Properties predicted by machine learning for possibly hypothetical materials

Formula; Symmetry; Functional; ωLO,max [cm⁻¹]
Ca2BaAs2; P-3m1; ML-r2SCAN+rVV10 and r2SCAN; 245
Al2Ca3Ge3O12 garnet; -; ML-r2SCAN; 831
SrMgAsF; P4/nmm; ML-r2SCAN; 390
V3TaTi6O22; P1; ML-r2SCAN; 1004